We used a machine-learned model to estimate what the named method would give for every value below; these are not calculations or measurements. Some random noise has been added.

Using estimated r2SCAN meta-GGA, we find that the minimum segregation energy (interface minus semiconductor interior, at the most favourable site) for a-Sc0.8Y0.2O1.5 on Si(100) with an extra platinum atom between lattice sites at the interface (remark: an idealized interface; a learned potential made the glass) is -1.15 eV.
The short answer is that the estimated r2SCAN meta-GGA segregation energy (dopant energy at the best interface site minus that inside the semiconductor) for an interstitial chlorine atom at the junction of PdTe (relaxed from COD 1538227) and Si(111) (remark: an idealized interface) is -3.5 eV.
The value we adopt for the estimated r2SCAN meta-GGA interface segregation energy (lowest-energy interface site minus semiconductor bulk site) of an interface between Y and Si(110) containing bismuth on a host lattice site (remark: an idealized interface) is -2.00 eV.
For sulfur occupying one Si site at the Si(100) face beneath a layer of a-AlO1.29N0.14 (remark: an idealized interface; a learned potential made the glass), the dopant segregation energy at the estimated r2SCAN meta-GGA level of theory is -0.3 eV.
Using estimated r2SCAN meta-GGA, we find that the solute segregation energy (energy with the dopant at its preferred interface site less that with it in the semiconductor) for the boron interstitial at the Si(111) face beneath a layer of CoSi2 (remark: an idealized interface) is about -3.2 eV.
Estimated r2SCAN meta-GGA | one niobium atom in an interstitial position at the interface between VIr3 and Si(111) (remark: an idealized interface) | dopant segregation energy (best interface site relative to the semiconductor interior, negative if the interface is preferred) | -2.1 eV
Checked the estimated r2SCAN meta-GGA dopant segregation energy for one gold atom in an interstitial position at the interface between a-Hf0.7Ga0.3O1.85 and SiGe3(001) (remark: an idealized interface; a learned potential made the glass) and got -0.7 eV.
